Estimates for ideal, clean interfaces

According to ML-estimated r2SCAN+rVV10, NbAs₂(001) deposited on CdF₂(110) (remark: this method failed a lab check: work of separation) has an ideal work of separation (W_sep) of 1.97 J m⁻².
According to ML-estimated r2SCAN+rVV10, Li(110) on NbC(001) (rock salt structure) (remark: this method has passed no lab check, and failed one on pairs that react) has a separation work of 1.74 J m⁻².
At the ML-estimated r2SCAN+rVV10 level, Ni₃N(0001) deposited on ZrTe₅(010) shows an ideal work of separation (W_sep) of 1.47 J m⁻².
According to ML-estimated r2SCAN+rVV10, TiS₂(0001) deposited on InP(110) has an ideal work of separation (W_sep) of 0.35 J m⁻².
According to ML-estimated r2SCAN+rVV10, Zr₃Te(110) deposited on WSe₂(0001) (remark: this method failed a lab check: work of separation) has an ideal work of separation (W_sep) of 1.55 J m⁻².
According to ML-estimated r2SCAN+rVV10, CoPt(001) deposited on BiOBr(001) (remark: this method failed a lab check: work of separation) has an ideal work of separation (W_sep) of 0.77 J m⁻².
According to ML-estimated r2SCAN+rVV10, HfB₂(10-11) deposited on Ir(110) has an ideal work of separation (W_sep) of 5.06 J m⁻².
According to ML-estimated r2SCAN+rVV10, tetragonal GeO₂(101) deposited on BeO(10-10) has an ideal work of separation (W_sep) of 1.7 J m⁻².
At the ML-estimated r2SCAN+rVV10 level, P4/mcc NbTe4(110) on Fm-3m ZrN(100) shows an ideal work of separation (W_sep) of 1.05 J m⁻².
According to ML-estimated r2SCAN+rVV10, SiTe₂(01-11) deposited on ZrAl₃(101) has an ideal work of separation (W_sep) of 1.79 J m⁻².
At the ML-estimated r2SCAN+rVV10 level, LaZn(110) deposited on Sc₄C₃(110) (remark: this method failed a lab check: work of separation) shows an ideal work of separation (W_sep) of 2.2 J m⁻².
According to ML-estimated r2SCAN+rVV10, Ni₂Ge(100) deposited on Nb₅B₆(010) has an ideal work of separation (W_sep) of 4.14 J m⁻².
According to ML-estimated r2SCAN+rVV10, the V(110)–MnP-structured NiGe(111) interface (remark: this method has passed no lab check, and failed one on pairs that react) has a separation work of 4.03 J m⁻².
According to ML-estimated r2SCAN+rVV10, Ti₆O(0001) deposited on Mo₂N(100) has an ideal work of separation (W_sep) of 4.74 J m⁻².
At the ML-estimated r2SCAN+rVV10 level, Ta(110) deposited on HoRh(111) shows an ideal work of separation (W_sep) of 4.02 J m⁻².
At the ML-estimated r2SCAN+rVV10 level, P-6m2 WN(0001) on R-3m CuGaO2(01-12) (remark: this method failed a lab check: work of separation) shows an ideal work of separation (W_sep) of 2.5 J m⁻².